Estimated by a model fitted to DFT

P63/mcm Zr5Si3(10-10) on Fd-3m Ge(110)
functional: ML-r2SCAN+rVV10
remark: this method failed a lab check: work of separation
separation work: 3.18 J/m^2

Al$_3$Sc(111)/Al$_2$O$_3$(11$\bar{2}$0) (corundum structure)
functional: ML-r2SCAN+rVV10
remark: this method failed a lab check: a work of adhesion's change between two substrates
ideal work of separation (W$_{sep}$): 1.26 J/m^2

cubic TiIr$_3$(110)/hexagonal NbB$_2$(0001) interface
functional: ML-r2SCAN+rVV10
separation work: 6.32 J/m^2

monoclinic SrBiO$_3$(10$\bar{1}$)/body-centered cubic Ag$_3$PO$_4$(110) interface
functional: ML-r2SCAN+rVV10
separation work: 0.99 J/m^2

rhombohedral Ba$_3$As$_2$O$_8$(01$\bar{1}$2)/cubic MnSe(100) interface
functional: ML-r2SCAN+rVV10
separation work: 0.84 J/m^2

SnSe(100) [Pnma]/tetragonal GeO$_2$(100) interface
functional: ML-r2SCAN+rVV10
separation work: 0.33 J/m^2

MAX-phase V$_2$GaC(0001)/orthorhombic Pd$_2$B(010) interface
functional: ML-r2SCAN+rVV10
separation work: 4.05 J/m^2

tetragonal Mo$_2$N(100)/hexagonal YSF(10$\bar{1}$0) interface
functional: ML-r2SCAN+rVV10
remark: this method failed a lab check: work of separation
separation work: 0.94 J/m^2

hexagonal TiB$_2$(0001)/tetragonal ZrAl$_3$(101) interface
functional: ML-r2SCAN+rVV10
separation work: 4.59 J/m^2

cubic LaTe(100)/TiAl3-type NbGa$_3$(112) interface
functional: ML-r2SCAN+rVV10
separation work: 1.49 J/m^2

cubic GaAs(111)B/A-Nd$_2$O$_3$(0001) interface
functional: ML-r2SCAN+rVV10
separation work: 0.91 J/m^2

cubic LaRh$_2$(100)/face-centered cubic Pd(100) interface
functional: ML-r2SCAN+rVV10
separation work: 3.87 J/m^2